amorphous In58Hf22Si12Ti8 oxide was studied in ML-r2SCAN+rVV10 (remark: a learned potential made the glass), where its energy of formation ΔE_f equals -2.54 eV atom⁻¹.
orthorhombic ordered Ba0.5Sr0.5Si (Amm2) was studied in ML-r²SCAN, where its predicted band gap equals 0.00 eV.
Mo on W's site in WOBr4 (I4) was studied in ML-DD-RSH-CAM (remark: further charges may be stable), where its acceptor ionization energy (0/−1) equals 1.63 eV.
amorphous W39Ge34La27 oxynitride with 47% N was studied in ML-r2SCAN+rVV10 (remark: a learned potential made the glass), where its energy of formation ΔE_f equals -1.75 eV atom⁻¹.
A substitutional La impurity at the Sr site (LaSr) in orthorhombic Sr7GeN6 (Pbcn) was studied in ML-r2SCAN with HSE06 band edges (remark: further charges may be stable), where its trap level E_t − E_v (+1/0) equals 2.18 eV.
Within ML-r2SCAN+rVV10, without spin-orbit coupling, averaged at 300 K, over all directions, trigonal Ac3AsO7 (P-3c1) is found to have an average hole effective mass of 2.42 mₑ.
The (111) surface of cubic TcBe7 (Fm-3m) was studied in ML-RPBE, where its E_ad of N using RPBE equals -1.23 eV.
Within ML-r²SCAN, monoclinic HfMnZn4 (C2/m) is found to have a predicted band gap of 0.00 eV.
An O vacancy (VO) in monoclinic SrW2O7 (P2_1/c) was studied in ML-PBE0 (remark: further charges may be stable), where its acceptor ionization energy (0/−1) equals 4.54 eV.
Within ML-r2SCAN+rVV10, Ag–Ge–Te–Se glass (63 at.% Ag, 5 at.% Ge, 24 at.% Te and 8 at.% Se) (remark: a learned potential made the glass) is found to have an energy of formation ΔE_f of 0.01 eV atom⁻¹.
Pm-3m LaMg(110) on P42/mnm SnO2(100) was studied in ML-r2SCAN+rVV10 (remark: this method failed a lab check), where its work of separation equals 4.09 J m-2.
amorphous Hf89Zr11 oxynitride with 15% N was studied in ML-r2SCAN+rVV10 (remark: a learned potential made the glass), where its mass density (ρ) equals 9.27 g/cm^3.
type-I clathrate Ba4Si23 was studied in ML-r²SCAN, where its predicted band gap equals 0.00 eV.
Within ML-r²SCAN, F-terminated diamond(001) contacted by Re2P is found to have a γ_int of -2.16 J m-2.
A neutral Se vacancy in Ga2Se5 (C2/m) (Se-rich) was studied in ML-r2SCAN+rVV10, where its formation energy equals 1.20 eV.
rhombohedral Ag2ZrTe3O12 (R-3m) was studied in ML-r²SCAN, where its ΔE_f equals -1.33 eV atom⁻¹.
triclinic C16H14IBS (P-1) was studied in ML-r2SCAN+rVV10, where its ΔE_f equals 0.00 eV atom⁻¹.
Within ML-r²SCAN, the (11-1) surface of PdTiO4 (P2/c) is found to have a surface formation energy of 1.25 J m-2.
Within ML-HSE06 on a learned potential's paths, V_O migration in monoclinic LiBiO2 (Cc) (ion charge: -2, path: the easiest) is found to have a migration energy of 0.56 eV.
Li and Ir on each other's sites in LiNb2Al2Ir2Au (F-43m) (charge: 0) was studied in ML-r²SCAN, where its close anti-site pair energy equals 1.40 eV.
Within ML-r²SCAN, orthorhombic lanthanum arsenate (LaAsO4) (Pbcn) is found to have a Tr(κ_L)/3 of the isotopically pure material at 300 K (BTE, r2SCAN functional) of 3.10 W/(m K).
Within ML-r²SCAN, SrCuRhGe2 (I-4m2) is found to have a ΔE_f of -0.53 eV atom⁻¹.
Pm-3m PrMg(110) deposited on Cm boron carbide (010) was studied in ML-r2SCAN+rVV10 (remark: this method failed a lab check), where its work of separation equals 3.49 J m-2.
Within ML-G0W0 with spin-orbit coupling, monoclinic Sr16Sn7PoO32 (P2/m) is found to have a predicted band gap of 3.65 eV.